According to ML-r²SCAN, Fe9Ag4Ir3Rh3 [P6422] has a plasma frequency of 3.59 eV. According to ML-r2SCAN+rVV10, the (331) surface of Sc2IrIn [Fm-3m] has a work function of 3.80 eV. According to ML-r2SCAN+rVV10 with HSE06 band edges, hexagonal TaB$_{2}$(0001) on cubic C(100) (remark: this method failed a lab check) has an electron barrier of 4.29 eV. According to ML-r²SCAN, the (101) surface of Y2Cu2Sn4Au [Pnma] has a work function of 4.15 eV. According to ML-r²SCAN, Na5Sr2Te2 [P4/nmm] has a shear modulus of 7.6 GPa. According to an ML model of a dielectric-dependent hybrid + SOC, β-Al0.75Ga1.25O3/β-Al1.5In0.25Ga0.25O3 on β-Al1.5Ga0.5O3(−201) (remark: this method failed a lab check) has a hole barrier from the first layer into the second of -0.03 eV. According to ML-r2SCAN+rVV10, P-6m2 WC(10-10) on P63mc InN(11-20), fit 3 (remark: this method failed a lab check) has a work of separation of 2.26 J/m². At the ML-r²SCAN level, AgGa$_{2}$PSe$_{2}$ [P1, #1] shows a mean lattice thermal conductivity with one isotope of each element at 300 K by the Boltzmann equation in r2SCAN of 1.70 W/(m K). According to ML-r2SCAN+rVV10 with HSE06 band edges, monolayer InSe contacted by TiN(100) (remark: this method failed a lab check) has an electron barrier of -0.11 eV. At the ML-r²SCAN level, VPd2 on AlGaAs2(001) shows an interface energy of 0.37 J/m². According to ML-r2SCAN+rVV10 with HSE06 band edges, Im-3m Nb(100) on R-3m Bi2Se3(0001) (remark: this method failed a lab check) has an electron barrier of -0.48 eV. At the ML-HSE level, Ti$_{2}$BaZnO$_{6}$ [Fm-3m, #225] shows an estimated band gap of 3.71 eV.